Surrogate-model predictions for possibly hypothetical materials (not simulated directly).

Calculations on Fm-3m Xe(100) on P63/mmc NiAs(10-10) with ML-r2SCAN+rVV10 (remark: this method failed a lab check) yield a work of separation of 0.21 J/m2.